Machine-learning estimates, not calculations

## wurtzite GaN (P63mc), Y on Ga's site next to a vacancy of Ga
surrogate HSE06 results
remark: shallow levels aren't counted
(2-/1-) double acceptor level above the valence band: 1.8 eV

## monoclinic HfO2 (P21/c), Nb on Hf's site next to Te on O's site
ML-estimated HSE06 results
remark: shallow levels aren't counted
(2-/1-) double acceptor level above the valence band: 5.53 eV

## hexagonal germania, F_i-N_O complex
ML-predicted HSE06 results
remark: shallow levels aren't counted
(0/1+) donor level above the valence band: 2.16 eV

## β-silicon nitride, Ti_Si-In_Si complex
ML-predicted HSE06 results
remark: shallow levels aren't counted
(2-/1-) double acceptor level above the valence band: 4.24 eV

## h-boron nitride, Mo_B-Ag_B complex
ML-HSE06 results
remark: shallow levels aren't counted
(1+/2+) double donor level above the valence band: 0.92 eV

## zincblende silicon carbide, Be_Si-As_Si complex
ML-estimated HSE06 results
remark: shallow levels aren't counted
(1-/0) acceptor level above the valence band: 0.81 eV

## 2H-molybdenum disulphide (P6_3/mmc), v_Mo-B_Mo complex
ML-predicted HSE06 results
remark: shallow levels aren't counted
(3-/2-) triple acceptor level above the valence band: 0.97 eV

## hexagonal La2O3 (P-3m1), Ga on La's site next to Sr on La's site
ML-HSE06 results
remark: shallow levels aren't counted
(0/1+) donor level above the valence band: 0.68 eV

## Cu2O (Pn-3m), F on O's site next to F on O's site
estimated HSE06 results
remark: shallow levels aren't counted
(0/2+) transition level above the valence band: 0.49 eV

## cubic Sc2O3 (Ia-3), S on O's site next to interstitial Li
ML-estimated HSE06 results
remark: shallow levels aren't counted
(0/1+) donor level above the valence band: 5.36 eV

## silicon (Si), Cu_i-Te_Si complex
estimated HSE06 results
remark: shallow levels aren't counted
(0/1+) donor level above the valence band: 1.01 eV

## alpha-quartz silicon dioxide (P3_221), N_i-H_i complex
ML-predicted HSE06 results
remark: shallow levels aren't counted
(1+/2+) double donor level above the valence band: 0.59 eV

## monoclinic HZO (HfZrO4) (Pc), S_O-P_Hf complex, ordered alloy structure
ML-HSE06 results
remark: shallow levels aren't counted
(3+/5+) transition level above the valence band: 1.64 eV

## wurtzite ZnO (P63mc), interstitial F next to interstitial Li
estimated HSE06 results
remark: shallow levels aren't counted
(0/1+) donor level above the valence band: 0.15 eV

## zircon-type hafnium orthosilicate, Ti_Hf-N_O complex
surrogate HSE06 results
remark: shallow levels aren't counted
(2+/3+) triple donor level above the valence band: 1.14 eV

## monoclinic zirconium dioxide, Sr_Zr-Se_O complex
ML-HSE06 results
remark: shallow levels aren't counted
(2+/4+) transition level above the valence band: 0.71 eV